{"compound": "TlRhO3", "space_group": "Fmm2", "system": "(100) slab", "method": "ML-DFT (r2SCAN)", "specific surface energy [J m⁻²]": 0.92}
{"compound": "Zr3CuC5", "space_group": "P-62m", "system": "(0001) slab", "method": "ML-DFT (r2SCAN)", "specific surface energy [J m⁻²]": 1.63}
{"compound": "Pd2CuAu", "space_group": "I4/m", "system": "(110) slab", "method": "ML-DFT (r2SCAN)", "specific surface energy [J m⁻²]": 1.58}
{"compound": "HfSi2B3Pt12", "space_group": "C2/m", "system": "(10-1) slab", "method": "ML-DFT (r2SCAN)", "specific surface energy [J m⁻²]": 1.51}
{"compound": "NaZn2SiC2F3", "space_group": "P2", "system": "(011) slab", "method": "ML-DFT (r2SCAN)", "specific surface energy [J m⁻²]": 0.57}
{"compound": "Ca4Ta3VO12", "space_group": "P4/mnc", "system": "(102) slab", "method": "ML-DFT (r2SCAN)", "specific surface energy [J m⁻²]": 1.23}
{"compound": "Ir3In", "space_group": "Pm-3m", "system": "(110) surface", "method": "ML-DFT (r2SCAN)", "specific surface energy [J m⁻²]": 1.84}
{"compound": "Hf12As5C8", "space_group": "P-62m", "system": "(0001) surface", "method": "ML-DFT (r2SCAN)", "specific surface energy [J m⁻²]": 0.32}
{"compound": "FeIn", "space_group": "C2/m", "system": "(11-1) slab", "method": "ML-DFT (r2SCAN)", "specific surface energy [J m⁻²]": 1.05}
{"compound": "AuW23N48", "space_group": "P1", "system": "(1-10) slab", "method": "ML-DFT (r2SCAN)", "specific surface energy [J m⁻²]": 1.32}
{"compound": "BeZnGe2Sb4", "space_group": "I-4", "system": "(110) surface", "method": "ML-r2SCAN+rVV10", "specific surface energy [J m⁻²]": 0.81}
{"compound": "ditungsten nitride (W2N)", "space_group": "Pnma", "system": "(010) slab", "method": "ML-DFT (r2SCAN)", "specific surface energy [J m⁻²]": 2.84}
{"compound": "Sc3Pt2", "space_group": "P4/mbm", "system": "(221) slab", "method": "ML-DFT (r2SCAN)", "specific surface energy [J m⁻²]": 1.40}
{"compound": "MnAu7", "space_group": "Fm-3m", "system": "(311) surface", "method": "ML-DFT (r2SCAN)", "specific surface energy [J m⁻²]": 1.07}
{"compound": "Li2CuCl5", "space_group": "I4mm", "system": "(103) slab", "method": "ML-r2SCAN+rVV10", "specific surface energy [J m⁻²]": 0.23}
{"compound": "KTlRe2O8", "space_group": "I-4", "system": "(100) slab", "method": "ML-DFT (r2SCAN)", "specific surface energy [J m⁻²]": 0.19}